Approximate values: calculated results with some random noise added.

For the valence offset (film less substrate) for the M'-GdTaO4(001)/tetragonal AlGaAs2(112) [zincblende (110)] interface (remark: 4f levels left out), the approximate r2SCAN+rVV10 with HSE06 band edges value is -3.63 eV.
Approximate HSE06 predicts the binding energy (positive if they attract) (between neutral defects) for Sb on Si's site next to Sn on Ge's site in zinc-blende SiGe (F-43m, an ordered alloy) (remark: Sn_Ge(0) can rearrange into a lower defect) to be 0.37 eV.
Within the approximate r²SCAN approximation, the activation energy of diffusion for Al migration by the vacancy mechanism in Mo (Im-3m, bcc, on Mo's site, paired with a vacancy of Mo) takes the value about 4.35 eV.
Applied to the F-vacancy pair (FO–VSi) in sinoite (Si2N2O) (remark: the host may rearrange around F_O–v_Si(0); the host may rearrange around F_O(0); v_Si can rearrange into a lower defect), approximate HSE06 gives the binding energy (positive if they attract) (between neutral defects) as 5.35 eV.
If you need the electron barrier from the first layer into the second for the interface of Ga0.125Al0.875As with Al0.875Ga0.125As0.875P0.125 on a (001) GaAs substrate, approximate HSE06+SOC gives 0.12 eV.
The vacancy formation energy obtained with approximate r²SCAN for diffusion of the Ag_Mo-Va_Mo complex in Mo (Im-3m, bcc) is 3.02 eV.
For the free energy of segregation to grain boundaries for the I impurity in HCP Co at T = 700 K, the approximate r²SCAN value is -0.4 eV.
With approximate r²SCAN, the upper bound on the migration barrier (within the (0 1 0) plane) for migration of the Ti interstitial in HfZrO4 (Pc, ordered ferroelectric, +2 charge state, unpaired electrons: 2) (remark: r2SCAN's barrier changed by +0.37 eV from the smaller supercell to the larger, so it may not be converged in the cell's size; If the spin changes on the way, to 0 unpaired electrons, the barrier in r2SCAN could be as low as 2.49 eV; If the spin changes on the way, to 0 unpaired electrons, the barrier in HSE06 could be as low as 2.69 eV) is about 2.84 eV.
The segregation energy (from the interior of Ge) obtained with approximate r²SCAN for S substituting for Ge at the interface between GaAs and the Ge(001) substrate (0.78×10¹⁴ cm⁻²) is -0.77 eV.
Based on approximate r2SCAN+rVV10 with HSE06 band edges, the hole barrier from the lower sheet into the upper for a bilayer with BiOCl on top of TiNBr (remark: this method failed a lab check: barrier for holes) is estimated at 1.42 eV.
As for a Pt substitutional (PtSi) in Si-I, the transition level above valence band (+1/0) with approximate HSE06 comes out at 0.33 eV.
The segregation energy (from the interior of Si0.5Ge0.5) for Zn substituting for Ge or Si at the Si0.5Ge0.5/Si(111) heterointerface (0.65×10¹⁴ cm⁻²) (remark: the alloy is an ordered stand-in), according to approximate r²SCAN, is about 0.1 eV.
Q: What is the approximate r²SCAN unrelaxed work of separation for crystalline Ag on amorphous HfO2 with 4.5 O/nm² between them (remark: a learned potential made the glass)? A: about 2.93 J/m².
